| Formula | Symmetry | Theory | Result |
|---|---|---|---|
| MgSe(100)/ZnO(10-10) interface | - | ML-r2SCAN+rVV10 | interfacial dipole energy -0.35 eV |
| FrAmTe2 | R-3m | ML-r2SCAN+rVV10 | bare conduction-electron plasma energy E_p 1.68 eV |